# Approximate values from a learned model for known or invented materials

When monolayer MoSi2N4 on IrO2(110) is calculated with ML-r2SCAN+rVV10, the unrelaxed work of adhesion is 0.51 J m-2. When the Rh(100)/PtS2 monolayer junction is calculated with ML-r2SCAN+rVV10, the unrelaxed work of adhesion is 2.17 J m-2. We ran ML-r2SCAN+rVV10 on the RhTe2/ZrS3 monolayer junction and found that its unrelaxed work of adhesion is 0.28 J m-2. We ran ML-r2SCAN+rVV10 on the Sn(101)/MoSSe monolayer (Se side down) junction and found that its unrelaxed work of adhesion is 0.39 J m-2. We ran ML-r2SCAN+rVV10 on the Tl(10-10)/phosphorene monolayer junction and found that its unrelaxed work of adhesion is 0.48 J m-2. When monolayer GaTe on Hf(0001) is calculated with ML-r2SCAN+rVV10, the unrelaxed work of adhesion is 1.83 J m-2. We ran ML-r2SCAN+rVV10 on the Pd(111)/arsenene monolayer junction and found that its unrelaxed work of adhesion is 2.00 J m-2. We ran ML-r2SCAN+rVV10 on monolayer InSe on Cu3Au(111) and found that its unrelaxed work of adhesion is 0.65 J m-2.